Surrogate-model predictions

## NbIr3(110) with a WN(10-10) overlayer
ML-predicted r2SCAN+rVV10 results
work of separation: 3.2 J/m²

## Fddd TiSi2(010) on Fm-3m Cs2PbCl6(111)
ML-predicted r2SCAN+rVV10 results
remark: this method failed a lab check: work of separation
work of separation: 1.4 J/m²

## La4Ti3O12(01-12) with a Hf(0001) overlayer
ML-predicted r2SCAN+rVV10 results
remark: this method failed a lab check: work of separation
work of separation: 2.2 J/m²

## bcc W(110) with a TiGa3(112) overlayer
ML-predicted r2SCAN+rVV10 results
work of separation: 4.1 J/m²

## FeSi(100) with a Co2Al9(001) overlayer
ML-predicted r2SCAN+rVV10 results
remark: this method failed a lab check: work of separation
work of separation: 3.9 J/m²

## Sc2O2S(0001) with a MgSiAs2(100) overlayer
ML-predicted r2SCAN+rVV10 results
work of separation: 0.9 J/m²

## RhTe(10-10) with a TmIn3(110) overlayer
ML-predicted r2SCAN+rVV10 results
work of separation: 1.7 J/m²

## TiAl3(101) with a Cu3Au(100) overlayer
ML-predicted r2SCAN+rVV10 results
work of separation: 3.5 J/m²

## TmMg(100) with a ScB2(0001) overlayer
ML-predicted r2SCAN+rVV10 results
work of separation: 4.4 J/m²

## CdZnTe2(001) [zincblende (100)] with an InTe(110) overlayer
ML-predicted r2SCAN+rVV10 results
remark: this method failed a lab check: work of separation
work of separation: 0.5 J/m²

## hexagonal BN(0001) with a Hf2Ge(101) overlayer
ML-predicted r2SCAN+rVV10 results
remark: this method failed a lab check: work of separation
work of separation: 0.4 J/m²

## MgTe(11-20) with a NbRh3(100) overlayer
ML-predicted r2SCAN+rVV10 results
remark: this method failed a lab check: work of separation
work of separation: 2.2 J/m²